# A fitted model's guesses for materials that may not exist

With ML-r2SCAN, we obtain for amorphous SiO2/HfO2 with an oxide layer of 75% Zr and 25% Al (remark: a learned potential made the glass; this method failed a lab check; the HfO2 is largely crystalline) a threshold voltage shift of -0.028 V. With ML-r2SCAN, we obtain for amorphous SiO2/HfO2 with a mixed-oxide dipole layer (50% Lu, 50% Sc) (remark: a learned potential made the glass; this method failed a lab check; the HfO2 is largely crystalline) a threshold voltage shift of -0.188 V. With ML-r2SCAN, we obtain for amorphous SiO2/HfO2 with a mixed-oxide dipole layer (75% Zr, 25% Mg) (remark: a learned potential made the glass; this method failed a lab check; the HfO2 is largely crystalline) a threshold voltage shift of -0.137 V. Calculations on amorphous SiO2/HfO2 with a mixed-oxide dipole layer (50% Nd, 50% Te) with ML-r2SCAN (remark: a learned potential made the glass; this method failed a lab check; the HfO2 is largely crystalline) yield a threshold voltage shift of -0.574 V. Calculations on amorphous SiO2/HfO2 with a mixed-oxide dipole layer (75% Cs, 25% Ta) with ML-r2SCAN (remark: a learned potential made the glass; this method failed a lab check; the HfO2 is largely crystalline) yield a threshold voltage shift of -1.679 V. Calculations on amorphous SiO2/HfO2 with an oxide layer of 75% Sr and 25% Ti with ML-r2SCAN (remark: a learned potential made the glass; this method failed a lab check; the HfO2 is largely crystalline) yield a threshold voltage shift of -0.921 V. With ML-r2SCAN, we obtain for amorphous SiO2/HfO2 with a mixed-oxide dipole layer (50% Po, 50% Ho) (remark: a learned potential made the glass; this method failed a lab check; the HfO2 is largely crystalline) a threshold voltage shift of -0.725 V. With ML-r2SCAN, we obtain for amorphous SiO2/HfO2 with a mixed-oxide dipole layer (50% Nd, 50% Sc) (remark: a learned potential made the glass; this method failed a lab check; the HfO2 is largely crystalline) a threshold voltage shift of -0.381 V. With ML-r2SCAN, we obtain for amorphous SiO2/HfO2 with a mixed-oxide dipole layer (75% V, 25% Ge) (remark: a learned potential made the glass; this method failed a lab check; the HfO2 is largely crystalline) a threshold voltage shift of -0.189 V. With ML-r2SCAN, we obtain for amorphous SiO2/HfO2 with a mixed-oxide dipole layer (50% Nb, 50% Zr) (remark: a learned potential made the glass; this method failed a lab check; the HfO2 is largely crystalline) a threshold voltage shift of -0.114 V. Calculations on amorphous SiO2/HfO2 with a mixed-oxide dipole layer (50% Gd, 50% Ti) with ML-r2SCAN (remark: a learned potential made the glass; this method failed a lab check; the HfO2 is largely crystalline) yield a threshold voltage shift of -0.221 V. With ML-r2SCAN, we obtain for amorphous SiO2/HfO2 with an oxide layer of 50% Ce and 50% Gd, at 3.6×10¹⁴ cations/cm² (remark: a learned potential made the glass; this method failed a lab check; the HfO2 is largely crystalline) a threshold voltage shift of -0.475 V.